| Formula | Space group | Functional | CIELAB lightness |
|---|---|---|---|
| Ba2NiCuC | P4/mmm | ML-r²SCAN | 73 |
| OsRh3Be16Al4 | P3m1 | ML-r²SCAN | 74 |
| orthorhombic Ga<sub>5</sub>Sb | Cmmm, No. 65 | ML-r²SCAN | 95 |
| orthorhombic Zr<sub>2</sub>In<sub>3</sub>Ga<sub>2</sub>Co<sub>2</sub>Rh | Imm2, No. 44 | ML-r²SCAN | 77 |
| tetragonal Ba<sub>2</sub>IrAgP | P4/mmm, No. 123 | ML-r²SCAN | 71 |
| tetragonal Sr<sub>2</sub>NiPt<sub>3</sub>Al<sub>4</sub> | P-4m2, No. 115 | ML-r²SCAN | 84 |
| orthorhombic Pd<sub>6</sub>Au<sub>5</sub>S | Immm, No. 71 | ML-r²SCAN | 80 |
| orthorhombic Ti<sub>3</sub>VN | Cmcm, No. 63 | ML-r²SCAN | 78 |